- SiC (carborundum) [No. 186], F dopant on a C site (F_C): ML-HSE (remark: further charges may be stable) (0/+) level relative to the valence band maximum 2.7 eV
- MgGeP2 [I-42d], interstitial P: ML-r2SCAN with HSE06 band edges (remark: further charges may be stable) (0/+) level relative to the valence band maximum 0.8 eV
- BaSnAsP [No. 24], As monovacancy (V_As): ML-DD-RSH-CAM (remark: further charges may be stable) (0/+) level relative to the valence band maximum 0.6 eV
- C3N4 [P31c], N on C's site: ML-r2SCAN with HSE06 band edges (remark: further charges may be stable) (0/+) level relative to the valence band maximum 2.3 eV
- Ti3Ni4As4 [No. 121], Nb dopant on a Ti site (Nb_Ti): ML-HSE (remark: further charges may be stable) (0/+) level relative to the valence band maximum 1.0 eV
- gamma-elemental boron, B vacancy (V_B): ML-HSE (remark: further charges may be stable) (0/+) level relative to the valence band maximum 1.2 eV
- RbPt2S3 [R-3m], As on S's site: ML-HSE (remark: further charges may be stable) (0/+) level relative to the valence band maximum 0.5 eV
- CdGaAlSiAs4 [P-421m], As vacancy: ML-r2SCAN with HSE06 band edges (remark: further charges may be stable) (0/+) level relative to the valence band maximum 0.7 eV
- Hf7IrO16 [P1], O vacancy: ML-HSE (remark: further charges may be stable) (0/+) level relative to the valence band maximum 1.6 eV
- Zn2Ag4SnGeSe8 [No. 79], Co dopant on a Ge site (Co_Ge): ML-r2SCAN with HSE06 band edges (remark: further charges may be stable) (0/+) level relative to the valence band maximum 0.2 eV
- Zn2GeSiN4 [I-4], C on N's site: ML-r2SCAN with HSE06 band edges (remark: further charges may be stable) (0/+) level relative to the valence band maximum 0.4 eV
- Al17O21N3 [No. 1], Ru dopant on an Al site (Ru_Al): ML-r2SCAN with HSE06 band edges (remark: further charges may be stable) (0/+) level relative to the valence band maximum 1.9 eV
- As2OTe2 [No. 14], O on the As site (O_As): ML-DD-RSH-CAM (remark: further charges may be stable) (0/+) level relative to the valence band maximum 0.4 eV
- NaPO3 [R3c], Cl on O's site: ML-r2SCAN with HSE06 band edges (remark: further charges may be stable) (0/+) level relative to the valence band maximum 4.4 eV
- Na2S (disodium sulfide) [No. 225], La dopant on a Na site (La_Na): ML-HSE (remark: further charges may be stable) (0/+) level relative to the valence band maximum 3.4 eV
- InAl7Sb8 [F-43m], In on Al's site: ML-HSE (remark: further charges may be stable) (0/+) level relative to the valence band maximum 0.0 eV